Estimated by a model fitted to DFT

surrogate r2SCAN+rVV10 run on Im-3m W(110)/P-62m Pt2Ge(11-21) finished: work of separation = 4.4 J/m²
surrogate r2SCAN+rVV10 run on Pm-3m Ni3Si(100)/Pm-3m FeNi3(110) finished: work of separation = 4.58 J/m²
surrogate r2SCAN+rVV10 run on Pm-3n Nb3Au(111)/Cmcm TaB(111) finished: work of separation = 4.57 J/m²
surrogate r2SCAN+rVV10 run on Fd-3m ScNi2(100)/Cmcm SnSe(010) (remark: this method failed a lab check: work of separation) finished: work of separation = 1.91 J/m²
surrogate r2SCAN+rVV10 run on P42/mnm NiF2(100)/F-43m InSb(100) finished: work of separation = 0.5 J/m²
surrogate r2SCAN+rVV10 run on Ccce AuSn4(001) on I41/amd Sn(100) finished: work of separation = 0.95 J/m²
surrogate r2SCAN+rVV10 run on Bi(0001) on a Ti-terminated Ti3SiC2(0001) substrate (remark: this method has passed no lab check, and failed one on pairs that react) finished: work of separation = 2.23 J/m²
surrogate r2SCAN+rVV10 run on P-3m1 ZrTe2(0001)/Pnma PtSi(101) finished: work of separation = 0.8 J/m²